Surrogate-model predictions for real and hypothetical materials:

| Formula | Symmetry | System | Functional | Remark | Result |
|---|---|---|---|---|---|
| monoclinic Ca5SrO6(131) surface | No. 12 | - | ML-GGA-PBEsol | - | ionization potential (IP) 4.0 eV |
| monoclinic Ag2P3 | No. 12 | substitutional As impurity at the P site, in the growth that favours it most | ML-r2SCAN with HSE06 band edges | further charges may be stable | formation energy with the Fermi level at midgap 0.0 eV |
| orthorhombic SiFeO(AsO4) | No. 33 | (110) slab | ML-r²SCAN | - | ionization potential (IP) 6.3 eV |
| rhombohedral K4ZnP2(21-34) surface | No. 166 | from the bulk band edges | ML-r2SCAN+rVV10 | - | ionization potential (IP) 2.5 eV |
| ZnSc2TeSe3 | P2/m | - | ML-HSE | - | predicted band-gap energy 1.0 eV |
| NaBa4U3O12 | Im-3m | - | ML-r2SCAN+U | - | predicted band-gap energy 2.5 eV |
| BaGeZr3O9 | P-6c2 | Pr on Ba's site | ML-HSE | further charges may be stable; 4f levels left out | acceptor ionization energy (0/-1) 4.7 eV |
| amorphous Si0.61Al0.39O1.058N0.498 | - | - | an ML model of a learned potential | - | ρ 2.7 g/cm^3 |
| tetragonal SrCuAsF | No. 129 | - | ML-r²SCAN | - | incompressibility 66 GPa |
| MgCdTe2 | I-42d | Al on Mg's site | ML-r2SCAN+rVV10 with HSE06 band edges | further charges may be stable | donor level (+1/0) above Ev 2.4 eV |
| F-43m ZnTe(110) on Pnma BaCl2(001) | - | - | ML-r2SCAN+rVV10 with HSE06 band edges | - | VBO (ZnTe relative to BaCl2) 2.6 eV |
| Hg2CdTe2S | Cmc21 | at 300 K | ML-r2SCAN+rVV10 | - | lattice thermal conductivity without isotope scattering 0.4 W m-1 K-1 |
| orthorhombic Li3IrH6(001) surface | No. 62 | from the bulk band edges | ML-HSE | - | ionization potential (IP) 6.2 eV |
| amorphous Ca68Nb8Zr6B18 | - | - | ML-r²SCAN | a learned potential made the glass | ρ 2.1 g/cm^3 |
| Cr3Ga on SiGe(001) | - | - | ML-r²SCAN | - | interfacial energy 1.4 J/m2 |
| tetragonal YRh2Hf2 | No. 129 | - | ML-r²SCAN | - | ΔHf -0.8 eV/atom |